Estimated by a model fitted to DFT

trigonal La2O2S(0001)/tetragonal BaSe3(100) / ML-predicted r2SCAN+rVV10 / ideal work of separation (W_sep): 0.99 J m⁻²
tetragonal SrTiN2(001)/tetragonal Ba2CaWO6(110) / ML-predicted r2SCAN+rVV10 / ideal work of separation (W_sep): 1.03 J m⁻²
hexagonal C(0001)/cubic Cr(111) / ML-predicted r2SCAN+rVV10 / ideal work of separation (W_sep): 0.77 J m⁻²
orthorhombic AlInN2(100) [wurtzite (11-20)]/rhombohedral LiCoO2(10-14) / ML-predicted r2SCAN+rVV10 / ideal work of separation (W_sep): 2.18 J m⁻²
orthorhombic Sc2Se3(001)/monoclinic Lu2WO6(001) / ML-predicted r2SCAN+rVV10 / ideal work of separation (W_sep): 1.48 J m⁻²
interface between Ir(001) and NiGe(111) / ML-predicted r2SCAN+rVV10 (remark: this method has passed no lab check, and failed one on pairs that react) / separation work: 4.33 J m⁻²
hexagonal Ru(10-10)/triclinic HfZrO4(001) [baddeleyite (001)] / ML-predicted r2SCAN+rVV10 (remark: this method failed a lab check: work of separation) / ideal work of separation (W_sep): 1.88 J m⁻²
P63/m LaBr3(10-10) on P-3m1 ThCu2P2(0001) / ML-predicted r2SCAN+rVV10 / ideal work of separation (W_sep): 0.32 J m⁻²
cubic ScAl3(100)/tetragonal SrNb4O6(001) / ML-predicted r2SCAN+rVV10 / ideal work of separation (W_sep): 1.97 J m⁻²
I4/mmm VNi3(001) on P6/mmm YbSi2(11-21) / ML-predicted r2SCAN+rVV10 / ideal work of separation (W_sep): 3.51 J m⁻²
monoclinic Ir4Si5(001)/orthorhombic ZrGeTe4(010) / ML-predicted r2SCAN+rVV10 (remark: this method failed a lab check: work of separation) / ideal work of separation (W_sep): 0.62 J m⁻²
orthorhombic Na2PtO2(001)/tetragonal AlGaAs2(100) [zincblende (110)] / ML-predicted r2SCAN+rVV10 / ideal work of separation (W_sep): 0.38 J m⁻²
W(111) (Im-3m)/tetragonal Pd4Se(001) / ML-predicted r2SCAN+rVV10 / ideal work of separation (W_sep): 5.07 J m⁻²
P6/mmm LaCu2(10-11) on P4/mbm YB4(100) / ML-predicted r2SCAN+rVV10 / ideal work of separation (W_sep): 2.36 J m⁻²
trigonal MgI2(0001)/cubic LiI(110) / ML-predicted r2SCAN+rVV10 / ideal work of separation (W_sep): 0.14 J m⁻²
orthorhombic PbZrO3(001)/orthorhombic FeAs2(101) / ML-predicted r2SCAN+rVV10 / ideal work of separation (W_sep): 1.19 J m⁻²
tetragonal PbTiO3(100)/cubic RuS2(100) / ML-predicted r2SCAN+rVV10 / ideal work of separation (W_sep): 1.06 J m⁻²
cubic TbMg(100)/cubic ErSb(100) / ML-predicted r2SCAN+rVV10 / ideal work of separation (W_sep): 1.86 J m⁻²
hexagonal Co(10-10)/cubic Rh(111) / ML-predicted r2SCAN+rVV10 / ideal work of separation (W_sep): 4.27 J m⁻²
Fm-3m YP(100) on Pa-3 ZnSe2(100) / ML-predicted r2SCAN+rVV10 (remark: this method failed a lab check: work of separation) / ideal work of separation (W_sep): 0.77 J m⁻²
cubic Ag(110)/cubic KH(100) / ML-predicted r2SCAN+rVV10 (remark: this method failed a lab check: work of separation) / ideal work of separation (W_sep): 0.69 J m⁻²
cubic Ir2P(100)/tetragonal ZrS(001) / ML-predicted r2SCAN+rVV10 / ideal work of separation (W_sep): 2.76 J m⁻²
cubic Ba3SnO(111)/cubic GaAs(111)A / ML-predicted r2SCAN+rVV10 (remark: this method failed a lab check: work of separation) / ideal work of separation (W_sep): 1.66 J m⁻²
R-3m TlBiS2(0001) on I4/mmm Bi2O2Te(112) / ML-predicted r2SCAN+rVV10 / ideal work of separation (W_sep): 0.38 J m⁻²